- ZrSeO (2L): ML-r2SCAN+rVV10 (remark: this method failed a lab check) energy per unit area required to separate the layers 0.325 J/m^2
- bilayer Bi2TeSe2: ML-r2SCAN+rVV10 (remark: this method failed a lab check) energy per unit area required to separate the layers 0.291 J/m^2
- CrGeTe₃ (2L): ML-r2SCAN+rVV10 (remark: this method failed a lab check) energy per unit area required to separate the layers 0.286 J/m^2
- bilayer CuC3NH4I: ML-r2SCAN+rVV10 (remark: this method failed a lab check) energy per unit area required to separate the layers 0.224 J/m^2
- bilayer AlSBr: ML-r2SCAN+rVV10 (remark: this method failed a lab check) energy per unit area required to separate the layers 0.190 J/m^2
- ZrCl₂ (2L): ML-r2SCAN+rVV10 (remark: this method failed a lab check) energy per unit area required to separate the layers 0.251 J/m^2
- EuCl₂O₄ (2L): ML-r2SCAN+rVV10 (remark: this method failed a lab check) energy per unit area required to separate the layers 0.322 J/m^2
- HfNBr (2L): ML-r2SCAN+rVV10 (remark: this method failed a lab check) energy per unit area required to separate the layers 0.254 J/m^2
- NiC₂N₂Se₂ (2L): ML-r2SCAN+rVV10 (remark: this method failed a lab check) energy per unit area required to separate the layers 0.231 J/m^2
- GeTe₂ (2L): ML-r2SCAN+rVV10 (remark: this method failed a lab check) energy per unit area required to separate the layers 0.334 J/m^2
- MnLu₂Te₄ (2L): ML-r2SCAN+rVV10 (remark: this method failed a lab check) energy per unit area required to separate the layers 0.292 J/m^2
- CaPSe₃ (2L): ML-r2SCAN+rVV10 (remark: this method failed a lab check) energy per unit area required to separate the layers 0.215 J/m^2
- NiAsS₃ (2L): ML-r2SCAN+rVV10 (remark: this method failed a lab check) energy per unit area required to separate the layers 0.296 J/m^2
- SiSb₂Te₄ (2L): ML-r2SCAN+rVV10 (remark: this method failed a lab check) energy per unit area required to separate the layers 0.329 J/m^2
- SnP (2L): ML-r2SCAN+rVV10 (remark: this method failed a lab check) energy per unit area required to separate the layers 0.364 J/m^2
- SrHBr (2L): ML-r2SCAN+rVV10 (remark: this method failed a lab check) energy per unit area required to separate the layers 0.320 J/m^2
- PbTe₂Se₄ (2L): ML-r2SCAN+rVV10 (remark: this method failed a lab check) energy per unit area required to separate the layers 0.329 J/m^2
- bilayer TiTe: ML-r2SCAN+rVV10 (remark: this method failed a lab check) energy per unit area required to separate the layers 0.397 J/m^2
- MoZnSO₆ (2L): ML-r2SCAN+rVV10 (remark: this method failed a lab check) energy per unit area required to separate the layers 0.450 J/m^2
- bilayer LaPS4: ML-r2SCAN+rVV10 (remark: this method failed a lab check) energy per unit area required to separate the layers 0.241 J/m^2
- bilayer InSiTe3: ML-r2SCAN+rVV10 (remark: this method failed a lab check) energy per unit area required to separate the layers 0.260 J/m^2
- bilayer TaCo2Te2: ML-r2SCAN+rVV10 (remark: this method failed a lab check) energy per unit area required to separate the layers 0.378 J/m^2
- LiTa₂Se₄ (2L): ML-r2SCAN+rVV10 (remark: this method failed a lab check) energy per unit area required to separate the layers 0.384 J/m^2
- Zr₂AsS₂ (2L): ML-r2SCAN+rVV10 (remark: this method failed a lab check) energy per unit area required to separate the layers 0.330 J/m^2